A fitted model's guesses for known or invented materials (not simulated directly).

ML-r²SCAN run on CsSnPuO4 (I4mm) finished: density = 7.6 g/cm³
ML-r²SCAN+U shifted to the HSE06 gap run on Fe23O32 (P-4m2) finished: refractive index at 589 nm (along c) = 2.5
ML-r²SCAN run on SmAgS2 (I4_1md), at a temperature of 300 K finished: heat capacity weighted anharmonic linewidth percent of frequency = 6.6
ML-r²SCAN+rVV10 run on Al(110) [Fm-3m] deposited on In2O3(110) [Ia-3] finished: interface dipole = 0.3 eV
ML-r²SCAN run on La2CuRh2 (I4/mmm) finished: reflectance (550 nm) = 52 %
ML-r²SCAN run on Ni2CuPt2 (R-3m) finished: formation energy with spin-orbit coupling = -0.1 eV/atom
ML-r²SCAN run on Ba2AuSi2 (C2/m) finished: elastic constant (C12) = 28 GPa
ML-r²SCAN run on ZnNi6Ge (P4/mmm) (remark: probably metallic, and in good metals electrons carry most of the heat) finished: minimum lattice thermal conductivity = 1.4 W/(m K)
ML-r²SCAN shifted to the HSE06 gap run on Bi2InO4F (P4/mmm) finished: birefringence at 589 nm = 0.07
ML-r²SCAN, of the electrons alone, at long wavelengths run on Mg3GaN3 (P63/mmc) finished: birefringence = 0.14
ML-r²SCAN run on Ba3Na2U2Pa2O20 (C2/m) finished: cohesive energy = 5.9 eV/atom
ML-r²SCAN+rVV10 run on GeTeS (C2/m) finished: isochoric specific heat at 298 K = 0.30 J/(g K)
ML-r²SCAN run on Sc3Pd2Ag (P4/mmm) finished: interband ε2 (1.25 eV) = 8
ML-r²SCAN+U run on Ra3CrTa2O9 (P-3m1) finished: vibrational free energy (298 K) = 20 meV/atom
ML-r²SCAN run on Y6Sc3Cu4S13 (R-3) finished: interband ε2 (1 eV) = 5.0
ML-r²SCAN run on Zn3BeS4 (I-42m) finished: electron polaron mass = 0.26 m_e
ML-r²SCAN+U+rVV10 shifted to the HSE06 gap run on CsSrCrBr3Cl3 (P-1) finished: refractive index at long wavelengths = 1.8
ML-r²SCAN run on Ba2Ca3MgP (Pc) finished: resistivity times mean free path along worst axis = 144 ×10⁻¹⁶ Ω m²
ML-HSE06 + SOC run on AlAs0.4375P0.5625/In0.625Al0.375P (substrate: GaAs0.5625P0.4375(001)) finished: estimated second layer's gap = 2.0 eV
ML-r²SCAN+rVV10 shifted to the HSE06 gap run on NbIrS4 (Pmn2_1) finished: efficiency of an ideal solar cell 0.5 μm thick by direct absorption = 27 %
ML-r²SCAN run on W6Ni7 (R-3m) finished: hydrostatic bulk modulus = 287 GPa
ML-HSE run on C15H10BrNO4W (P-1) finished: estimated band gap with spin-orbit coupling = 2.6 eV
ML-r²SCAN run on Sr21Al3Ni4Ir4 (P-31c) finished: universal anisotropy index = 0.20
ML-r²SCAN run on Co3MnGa3Al2 (P-62m) finished: largest spin moment within a sphere = 3.3 μB